Approximate values from a learned model for materials that may not exist (not simulated directly):

Calculations on Cd5Nb4Sc2ZrO20 (space group C2, monoclinic) with ML-r²SCAN yield a r2SCAN high-frequency relative permittivity of 5.03. With ML-r²SCAN, we obtain for Mg6AcCa3Sb6P (space group P1, triclinic) a r2SCAN high-frequency relative permittivity of 9.5. With ML-r²SCAN, we obtain for HgMg2O3 (space group Cc, monoclinic) an electronic dielectric constant of 4.19. Calculations on BaLi2Si2O6 (space group P21, monoclinic) with ML-r²SCAN yield an electronic dielectric constant of 2.72. Calculations on K2S2 (space group Immm) with ML-r²SCAN and r²SCAN+rVV10 yield an electronic dielectric constant of 2.82. Calculations on CuLu3SiSe7 (space group P63, hexagonal) with ML-r²SCAN yield a r2SCAN high-frequency relative permittivity of 7.98. With ML-r²SCAN+U and HSE06, we obtain for FeLa3O6 (space group Cmc21, orthorhombic) an electronic dielectric constant of 3.99. With ML-r²SCAN, we obtain for Ba3Sr3Mg8Zr4O22 (space group Cmcm) a r2SCAN high-frequency relative permittivity of 3.78. Calculations on Ti2MnAg2S6 (space group P-31m, trigonal) with ML-HSE06 yield an electronic dielectric constant of 11.2. Calculations on TiZnAs2O6 (space group Cm, monoclinic) with ML-r²SCAN yield a r2SCAN high-frequency relative permittivity of 4.14. Calculations on AgRb5P2 (space group R-3m, rhombohedral) with ML-HSE06 yield an electronic dielectric constant of 5.20. With ML-r²SCAN, we obtain for BHSeO4·H2O (space group Cc) an electronic dielectric constant of 2.65. With ML-r²SCAN and r²SCAN+rVV10, we obtain for SnZrO3 (space group R-3c, rhombohedral) an electronic dielectric constant of 5.89. With ML-r²SCAN, we obtain for ordered Ba0.5Sr0.5Te0.5S0.5 (space group R3m, rhombohedral) a r2SCAN high-frequency relative permittivity of 4.96. With ML-HSE06, we obtain for Eu3B3S2O11 (space group P-1) an electronic dielectric constant of 3.00. Calculations on Mn2Rb2S3 (space group C2/c, monoclinic) with ML-HSE06 yield an electronic dielectric constant of 4.00. With ML-HSE06, we obtain for Cd2BeMgS4 (space group I-42d, tetragonal) an electronic dielectric constant of 4.79. Calculations on VZnCuO4 (space group Imma, orthorhombic) with ML-r²SCAN+U and HSE06 yield an electronic dielectric constant of 6.85. With ML-HSE06, we obtain for FeGaTaO5 (space group C2/c) an electronic dielectric constant of 4.11. With ML-HSE06, we obtain for HfNiF6 (space group P-3m1, trigonal) an electronic dielectric constant of 2.16. Calculations on Ga4AsP3 (space group Amm2) with ML-r²SCAN yield a r2SCAN high-frequency relative permittivity of 9.9. Calculations on AgSmTe2 (space group Pnma, orthorhombic) with ML-r²SCAN and r²SCAN+rVV10 yield an electronic dielectric constant of 9.8. Calculations on GeSi8C9 (space group P3m1, trigonal) with ML-r²SCAN yield a r2SCAN high-frequency relative permittivity of 6.73. Calculations on CdGaF5 (space group C2/c) with ML-r²SCAN yield a r2SCAN high-frequency relative permittivity of 2.27. With ML-r²SCAN, we obtain for ZrCa2Si2O8 (space group P63mc, hexagonal) an electronic dielectric constant of 3.07. Calculations on Ga3AcO6 (space group P3121, trigonal) with ML-r²SCAN yield a r2SCAN high-frequency relative permittivity of 3.57. Calculations on GaBe2HgCuTe5 (space group C2, monoclinic) with ML-HSE06 yield an electronic dielectric constant of 8.7. With ML-HSE06, on the structure from r²SCAN+rVV10, we obtain for C16H20N2OS (space group P-1) an ε∞ (HSE06) of 2.87. With ML-r²SCAN, we obtain for La3SrSbSe4 (space group P-1, triclinic) a r2SCAN high-frequency relative permittivity of 7.90. With ML-HSE06, we obtain for Sn2Ti3O10 (space group P42/mnm, tetragonal) an electronic dielectric constant of 5.13. Calculations on ordered Cs0.25Rb0.75HgF3 (space group Pna21, orthorhombic) with ML-r²SCAN yield an electronic dielectric constant of 2.78. With ML-HSE06, we obtain for ordered Cs0.5Rb0.5AsPbS4 (space group P41, tetragonal) an electronic dielectric constant of 5.28.